Compound, Space group, System, Theory, Remark, Result
amorphous As40Y30Al22Ti8 oxide, -, -, an ML model of a learned potential, -, mass per unit volume 4.12 g/cm^3
"C (100) [Fd-3m] grown on BeO (0001)B [P63mc], lattice match 3", -, -, ML-r2SCAN+rVV10 with HSE06 band edges, -, Ev(C) - Ev(BeO) 3.72 eV
La3Pt4Si4, I4/mmm, -, ML-r²SCAN, -, incompressibility 127 GPa
orthorhombic ZrNiAl intermetallic, Pnma, (100) facet, ML-RPBE, -, ΔE_ads(CO) at the RPBE level -1.88 eV
monoclinic AuBaIrO8TeZn(100) surface, P21, -, ML-r²SCAN, -, surface energy per unit area 0.67 J/m^2
orthorhombic NiInAlO4 (nickel indium aluminum oxide), Imma, -, ML-r2SCAN+U, -, estimated Eg 2.31 eV
amorphous Si0.55Ti0.42Zn0.03O1.97, -, -, ML-r2SCAN with HSE06's shift, a learned potential made the glass; this method failed a lab check, estimated optical band gap (Tauc) 4.59 eV
tetragonal Ti4CoP (titanium cobalt phosphide), P4/mcc, -, ML-r²SCAN, -, plasma frequency 2.30 eV